# Machine-learning estimates for possibly hypothetical materials (not first-principles results)

ML-PBEsol predicts that monoclinic Sr4PdGa (C2/c) has an estimated bandgap of 0.00 eV.

ML-r²SCAN predicts that hexagonal Mg5Al (P-62m) has an estimated bandgap of 0.00 eV.

ML-r2SCAN+U predicts that rhombohedral VP2H8N2O8 (R3m) has an estimated bandgap of 2.34 eV.

ML-r²SCAN gives rhombohedral Sr4Al8Sb8Ir2W (R32) an estimated bandgap of 0.00 eV.